{"compound": "hexagonal WN(0001) on rhombohedral Ni3Se2(10-11)", "method": "ML-r2SCAN+rVV10", "remark": "this method failed a lab check", "work of separation (WoS) [J m⁻²]": 3.18}
{"compound": "Ti5Ga2Sn", "space_group": "I4/mcm, tetragonal", "system": "neutral V_Ga defect, Ga-rich", "method": "ML-DFT-r2SCAN", "defect formation enthalpy ΔH_f [eV]": 2.90}
{"compound": "PdSe4S2Br2(001)", "space_group": "P-1, triclinic", "system": "from the bulk band edges", "method": "ML-r2SCAN+rVV10", "VBM depth below vacuum [eV]": 5.82}
{"compound": "Tl3PuF7", "space_group": "Cm", "method": "ML-r2SCAN+U", "effective mass of a hole (m*_h) [m_e]": 7.4}
{"compound": "BaPdThSe3", "space_group": "Cmcm, orthorhombic", "method": "ML-r2SCAN+rVV10", "effective mass of a hole (m*_h) [m_e]": 1.07}
{"compound": "Sr3MgRuO6", "space_group": "C2/c, monoclinic", "system": "paired Mg-on-Ru and Ru-on-Mg antisites, charge: 0", "method": "ML-r2SCAN+U", "close anti-site pair energy [eV]": 1.43}
{"compound": "Sb2TeSe2", "space_group": "R-3m", "system": "(0001) surface", "method": "ML-DFT-r2SCAN", "surface energy [J m⁻²]": 0.07}
{"compound": "β-(Y0.375Ga0.625)2O3/β-(Al0.125Ga0.875)2O3 heterojunction, coherently strained to (010)-oriented β-Al1.25Ga0.75O3", "method": "an ML model of a dielectric-dependent hybrid with spin–orbit coupling", "remark": "this method failed a lab check", "conduction band offset E_c(β-Al0.25Ga1.75O3) − E_c(β-Y0.75Ga1.25O3) [eV]": -0.55}
{"compound": "tetragonal Ta2Si(112) on tetragonal Nb3B2(100)", "method": "ML-r2SCAN+rVV10", "remark": "this method failed a lab check", "work of separation (WoS) [J m⁻²]": 5.08}
{"compound": "tin(IV) selenide", "space_group": "P-3m1, trigonal", "system": "Nb_Sn defect", "method": "ML-DFT-HSE06", "remark": "further charges may be stable", "(+/0) charge transition level above the VBM [eV]": 0.67}
{"compound": "AlGaAs (Al fraction 0.5)/In0.3125Al0.1875Ga0.5As0.4375P0.5625 heterojunction, coherently strained to (110)-oriented GaAs", "method": "ML-HSE06 with spin–orbit coupling", "remark": "this method failed a lab check", "conduction band offset E_c(In0.3125Al0.1875Ga0.5As0.4375P0.5625) − E_c(Al0.5Ga0.5As) [eV]": -0.13}
{"compound": "GaSBr(110)", "space_group": "Pca21, orthorhombic", "method": "ML-r2SCAN+rVV10", "surface energy [J m⁻²]": 0.21}
{"compound": "K2Na2HgSb2", "space_group": "P42/mbc, tetragonal", "system": "V_Sb defect, growth conditions most conducive to defect formation", "method": "ML-r2SCAN with HSE06 band edges", "remark": "further charges may be stable", "E_form (E_F at midgap) [eV]": 0.97}
{"compound": "scheelite-type SrZnF4(101) on cubic YMg(110)", "method": "ML-r2SCAN+rVV10", "remark": "this method failed a lab check", "work of separation (WoS) [J m⁻²]": 2.42}
{"compound": "Zn2Cu6PbO12", "space_group": "C2/c, monoclinic", "system": "H_i defect", "method": "an ML model of the study of a defect (r2SCAN, against HSE06's band edges)", "remark": "further charges may be stable", "defect formation energy E_f (E_F at midgap, most favorable chemical potentials) [eV]": 0.05}
{"compound": "P-6m2 MoP(10-11) on F-43m InP(110)", "method": "ML-r2SCAN+rVV10 with HSE06 band edges", "remark": "this method failed a lab check", "barrier height Φ_Bn [eV]": 0.36}
{"compound": "Si8ScC8P", "space_group": "P42/m, tetragonal", "method": "ML-r2SCAN+rVV10", "Tr(κ_L)/3 of the isotopically pure material at room temperature (BTE, r2SCAN functional) [W m⁻¹ K⁻¹]": 85}
{"compound": "Mg3Sc2In2Si", "space_group": "P312, trigonal", "method": "ML-DFT-r2SCAN", "shear modulus μ [GPa]": 32.6}
{"compound": "HfTa3O6", "space_group": "R-3, rhombohedral", "method": "ML-r2SCAN0", "predicted band gap [eV]": 3.13}
{"compound": "Na6AsPSe8", "space_group": "P1, triclinic", "method": "ML-DFT-HSE06", "E_form [eV per atom]": -0.82}
{"compound": "Bi4MnSi3O13", "space_group": "P63, hexagonal", "method": "ML-r2SCAN+U", "effective mass of a hole (m*_h) [m_e]": 11.1}
{"compound": "bilayer of ZnBr2", "method": "ML-r2SCAN+rVV10", "remark": "this method failed a lab check", "reversible work of separation per unit interface area [J m⁻²]": 0.189}
{"compound": "Rh(111) on Si-ended Ti3SiC2(0001) (312 MAX structure)", "method": "ML-r2SCAN+rVV10", "remark": "this method failed a lab check", "interfacial cleavage energy [J m⁻²]": 4.99}
{"compound": "matlockite-structured LaOCl(001)–CuAu(101) interface", "method": "ML-r2SCAN+rVV10", "remark": "this method failed a lab check", "interfacial cleavage energy [J m⁻²]": 0.42}